Surrogate-model predictions

[ML-r²SCAN+rVV10] thallium gallium aluminum telluride (Tl2GaAlTe4) in I-42m: isotropic average of the lattice thermal conductivity tensor at 300 K without isotopic disorder (phonon Boltzmann equation, r2SCAN meta-GGA) = 0.5 W/m-K
[ML-r²SCAN] amorphous aluminum silicon oxynitride (Al0.55Si0.45O1.07N0.437) (remark: a learned potential made the glass): estimated band gap (tail states included) = 3.5 eV
[ML-r²SCAN with HSE06 band edges] NbGa3–InAs(001) interface (remark: this method failed a lab check): electron barrier height = -0.4 eV
[ML-r²SCAN+rVV10] 1T-TaSe2–monolayer ZrSe2 interface: Wad (unrelaxed) = 0.3 J/m^2
[ML-r²SCAN on a learned potential's paths] Al1 Cu1 O1 S1 in P21/c, vacancy-mediated S self-diffusion, ion charge: 2, path: the easiest: activation barrier for hopping = 0.9 eV
[ML-r²SCAN and HSE06] gadolinium gold tin sulfide (Gd3AuSnS7) in P63: high-frequency dielectric constant = 6.9
[ML-r²SCAN+rVV10] amorphous Ge52Si41Ti7 oxide (remark: a learned potential made the glass): Young's modulus = 52 GPa
[ML-r²SCAN] Sc8Fe4B4MoN7 in Amm2: formation enthalpy = -1.3 eV/atom
[ML-r²SCAN+rVV10] bilayer of Al2Se5 (remark: this method failed a lab check): reversible work of separation per unit interface area = 0.27 J/m^2
[ML-r²SCAN] ZrFe3B2 in Fmm2: estimated bandgap energy = 0.0 eV
[ML-r²SCAN+rVV10] C4H5LiO2 in P-42m: estimated bandgap energy = 4.8 eV
[ML-r²SCAN] CaIO2Br in P21/m: electron effective mass m* = 0.8 mₑ
[ML-r²SCAN+rVV10] Im-3m Ta(110) covered by Pca21 PtGeSe(010) (remark: this method failed a lab check): work of separation (WoS) = 3.2 J/m^2
[ML-r²SCAN] amorphous SiO2–HfO2 dielectric stack whose Pm–Tm–O interlayer contains 3.6×10¹⁴ cations per square centimetre (50% Pm and 50% Tm) (remark: a learned potential made the glass; this method failed a lab check; the HfO2 is largely crystalline): change in threshold voltage = -0.40 V
[ML-r²SCAN] Mn-Pt-Ga compound Mn4Pt2Ga5 in P2/m: plasma frequency ωp = 3.2 eV
[ML-r²SCAN] MgZr2Ta2 in P6222: plasma frequency ωp = 3.0 eV
[ML-r²SCAN with HSE06 band edges] C1 Mg3 O5 in P4/nmm, B replacing C (B_C), in the growth that favours it most (remark: further charges may be stable): defect formation energy at mid-gap = -0.3 eV
[ML-r²SCAN] Rb2GaAlSn4 in P21: elastic shear modulus = 26 GPa
[ML-r²SCAN] titanium copper silicide (Ti2CuSi2) in C2/m, (112) facet: electron work function = 4.5 eV
[ML-HSE06+D3] sodium copper gallium selenide (NaCu2GaSe4) in I-42m: formation enthalpy = -0.5 eV/atom
[ML-r²SCAN] sodium zinc selenide (Na2ZnSe2) in Ibam, (010) facet: γ_surf = 0.3 J/m^2
[ML-r²SCAN] HfMoGe in Pnma, (001) surface: electron work function = 4.3 eV
[ML-r²SCAN] V2Ni4Pt3 in C2/m: formation enthalpy = -0.3 eV/atom
[ML-r²SCAN] Re3Os/amorphous HfO2 gate stack (remark: a learned potential made the glass; this method failed a lab check): EWF = 4.2 eV